Estimates, from a fitted model

# ML-estimated bandgap [eV]; ML-estimated bulk modulus K [GPa]; ML-estimated ΔH_f [eV/atom]; ML-estimated highest Γ-point phonon frequency [cm⁻¹]
Pb0.95Cu0.05Se: 0.30 51 -0.49 50.4
Na2Ga2SiS6: 3.64 29.2 -1.11 551
AgCrGeSe4: 0.94 46.6 -0.45 316
NiP6Ru: 0.45 148 -0.44 494
Li2Te2Zn: 2.53 30.6 -0.89 333
Bi2Se2.6S0.4: 0.38 43.0 -0.30 202
Cl2Ru2S11Se4: 1.59 16.7 -0.23 522
As2K3PrS8 (C2/c): 2.26 19.1 -1.07 461